According to ML-DFT-r2SCAN, SeCu₆Mn₂ (P4/mmm) has a predicted band gap of 0.0 eV. According to ML-r2SCAN+rVV10, H₄₄C₂₀Br₃NO₄ (Pm) has a predicted band gap of 4.3 eV. At the ML-DFT-r2SCAN level, Ag2Ni3Ga2 (Cmmm) shows a predicted band gap of 0.0 eV. At the ML-DFT-r2SCAN level, CaTa₅Y₁₂ (C2/m) shows a predicted band gap of 0.0 eV.